ML-PBEsol gives orthorhombic Ba2Rh3 [Cmce] an intrinsic resistivity at 300 K of 66 μΩ·cm.
ML-r2SCAN predicts that rhombohedral Hf2B2Nb [R-3m] has an intrinsic resistivity at 300 K of 21.2 μΩ·cm.
ML-r2SCAN predicts that tetragonal YHf4Ir5 [P4/mmm] has an intrinsic resistivity at 300 K of 22.4 μΩ·cm.
ML-r2SCAN predicts that tetragonal La5Sb10I3Br2 [P4/nmm] has an intrinsic resistivity at 300 K of 45.3 μΩ·cm.
ML-PBEsol gives NdCo2Ge [Pmma] an intrinsic resistivity at 300 K of 63 μΩ·cm.
ML-r2SCAN predicts that monoclinic Dy2Mo2N3 [C2/m] has an intrinsic resistivity at 300 K of 56 μΩ·cm.
ML-PBEsol predicts that tetragonal Ru6Ag5Sn2Al2Ge3 [P4/mmm] has an intrinsic resistivity at 300 K of 13.3 μΩ·cm.
ML-r2SCAN predicts that orthorhombic LaCo2BC [Cmcm] has an intrinsic resistivity at 300 K of 41.4 μΩ·cm.
ML-PBEsol predicts that Y8Sn3GeTe4 [R-3m] has an intrinsic resistivity at 300 K of 32.1 μΩ·cm.
ML-r2SCAN predicts that trigonal Li4NiCuN2 [P-3m1] has an intrinsic resistivity at 300 K of 13.6 μΩ·cm.
ML-r2SCAN gives tetragonal Ti7Cd3C4 [I4mm] an intrinsic resistivity at 300 K of 26.2 μΩ·cm.
ML-PBEsol predicts that orthorhombic Cr24C7N8O [Cmcm] has an intrinsic resistivity at 300 K of 122 μΩ·cm.
ML-r2SCAN predicts that orthorhombic MgAg3Pd2 [Cmmm] has an intrinsic resistivity at 300 K of 3.43 μΩ·cm.
ML-r2SCAN gives tetragonal Pb3C2O [I4/m] an intrinsic resistivity at 300 K of 41.6 μΩ·cm.
ML-r2SCAN gives Ni3PtCu4 [P21/m] an intrinsic resistivity at 300 K of 7.1 μΩ·cm.
ML-PBEsol + spin-orbit coupling predicts that cubic V3Sn [Pm-3m] has an intrinsic resistivity at 300 K of 115 μΩ·cm.
ML-r2SCAN predicts that hexagonal Cr3Tl [P6_322] has an intrinsic resistivity at 300 K of 71 μΩ·cm.
ML-r2SCAN predicts that TbNiSn [P-62m] has an intrinsic resistivity at 300 K of 32.3 μΩ·cm.
ML-r2SCAN predicts that tetragonal Ta2WGa2 [P4/mbm] has an intrinsic resistivity at 300 K of 33.9 μΩ·cm.
ML-r2SCAN gives hexagonal La3Ga [P6_3/mmc] an intrinsic resistivity at 300 K of 153 μΩ·cm.
ML-r2SCAN predicts that tetragonal Ta10Zn2Sn3 [I4/mmm] has an intrinsic resistivity at 300 K of 90 μΩ·cm.
ML-r2SCAN predicts that U2CrGa2N4 [Immm] has an intrinsic resistivity at 300 K of 64 μΩ·cm.
ML-PBEsol gives orthorhombic Ti3WSiB7 [Cmcm] an intrinsic resistivity at 300 K of 14.3 μΩ·cm.
ML-r2SCAN gives tetragonal Ir3O7 [P4_2/mnm] an intrinsic resistivity at 300 K of 23.5 μΩ·cm.
ML-r2SCAN gives monoclinic Ta12Si2B3 [P2/m] an intrinsic resistivity at 300 K of 44.9 μΩ·cm.
ML-r2SCAN predicts that hexagonal TiB2 [P6/mmm] has an intrinsic resistivity at 300 K of 6.4 μΩ·cm.
ML-r2SCAN predicts that trigonal TlCu3Bi6 [P-3m1] has an intrinsic resistivity at 300 K of 45.6 μΩ·cm.
ML-r2SCAN gives InIr2 [Pnma] an intrinsic resistivity at 300 K of 41.4 μΩ·cm.
ML-r2SCAN gives TiCr7Fe9Ir6 [I-4m2] an intrinsic resistivity at 300 K of 48 μΩ·cm.
ML-r2SCAN gives trigonal Yb4Ga16CuNi3 [P-3m1] an intrinsic resistivity at 300 K of 26.9 μΩ·cm.
ML-r2SCAN predicts that hexagonal SrNi4B [P6/mmm] has an intrinsic resistivity at 300 K of 18.4 μΩ·cm.
ML-r2SCAN predicts that monoclinic Sr2LaInNiB2Pt [P2_1/m] has an intrinsic resistivity at 300 K of 57 μΩ·cm.